Estimates, from a fitted model

Columns: ML-estimated maximum zone-centre phonon frequency [cm^-1]; ML-estimated enthalpy of formation [eV/at.]; ML-estimated thermal conductivity [W/mK]; ML-estimated modulus of elasticity [gigapascals]; ML-estimated atomic volume Ω [Å³]
TbAl0.04Si1.96Ru2 = 430 -0.88 28.4 200 16.38
RbSbC2 = 1600 0.22 3.24 24.0 29.3
AlS = 480 -1.22 11.6 53 20.9
Cu0.7Sr0.3F2 = 540 -2.59 1.85 69 13.23
CrSiSe3 = 560 -0.63 1.96 55 22.0
KCrSi2O6 = 1100 -2.83 4.14 154 11.90
Na2Zn(WO4)2 (P-1) = 940 -2.19 1.63 66 13.74
GdFe3(LaO3)4 = 670 -3.06 3.36 181 12.87
Cr2SeS2 = 370 -0.86 3.82 104 17.48
Li2GaPd3O8 = 620 -1.19 5.3 138 10.52
GeTi = 340 -0.68 7.8 196 16.14
MnI = 210 -0.51 1.72 28.6 29.2
Gd0.9Er0.1H3O3 = 3300 -2.09 2.59 83 8.96
Ti3NbCsO9 = 930 -3.09 1.58 141 14.18
Er4Ge2Se3O7 = 680 -2.77 2.27 129 15.41
In4AgTe = 130 -0.16 19.6 37.8 26.2